Machine-learning estimates, not calculations

Calculations on face-centered cubic Ag (110)/antiperovskite Ti₃InN (100) with surrogate r2SCAN+rVV10 yield a separation work of 2.2 J/m². Calculations on Ni (111) on top of InTaO₄ (−111) with surrogate r2SCAN+rVV10 (remark: this method failed a lab check: a work of adhesion's change between two substrates) yield an ideal work of separation (W_sep) of 1.5 J/m². With surrogate r2SCAN+rVV10, we obtain for hexagonal Be (0001)/hexagonal V₂AlC (0001) a separation work of 4.8 J/m². Calculations on rhombohedral GeSb₂Te₄ (0001)/hexagonal CaAgAs (0001) with surrogate r2SCAN+rVV10 yield a separation work of 0.6 J/m².